Machine-learning estimates, not calculations

surrogate DFT-HSE06 gives a defect pair of Cu on the Zr site and Mn on the Hf site in HfZrO4 (HZO) (Pc) (atomically ordered alloy) a binding energy (positive if they attract) (Cu_Zr(-1) + Mn_Hf(+1) → Cu_Zr–Mn_Hf(0)) of 0.71 eV.

ML-DFT-HSE06 gives a defect pair of Mg on the Zn site and N on the O site in wurtzite zinc oxide (remark: shallow levels aren't counted) a transition level above valence band (+3/0) of 0.45 eV.

ML-DFT-HSE06 gives a defect pair of Sc on the Ga site and the Co interstitial in hexagonal gallium nitride a binding energy (positive if they attract) (between neutral defects) of 0.27 eV.

ML-DFT-HSE06 predicts that Cr diffusing interstitially in polar orthorhombic hafnium oxide (+2 charge state) has a migration barrier of 2.47 eV.

surrogate DFT-HSE06 gives interstitial Li next to interstitial O in alpha-Al2O3 (R-3c) (remark: shallow levels aren't counted) a transition level above valence band (+2/+1) of 0.73 eV.

ML-DFT-HSE06 predicts that a defect pair of Nb on the W site and Ti on the W site in 2H-tungsten disulfide (P63/mmc) has a binding energy (positive if they attract) (Fermi level at the valence band's top) of -0.07 eV.

ML-estimated DFT-HSE06 predicts that As on Zr's site next to P on Zr's site in monoclinic ZrO2 (P21/c) has a binding energy (positive if they attract) (As_Zr(-1) + P_Zr(-1) → As_Zr–P_Zr(-2)) of 0.65 eV.

ML-predicted DFT-r2SCAN predicts that vacancy-mediated Be diffusion on the C sublattice in diamond-cubic carbon (+2 charge state) has a migration barrier of 4.48 eV.